At the ML-r2SCAN+rVV10 level, Na2C6O4Br2·4H2O (P-1) shows a hole eff. mass of 3.5 m_e.

At the ML-r2SCAN level, Cl1 Fe1 O5 (C2/c) shows a hole eff. mass of 4.3 m_e.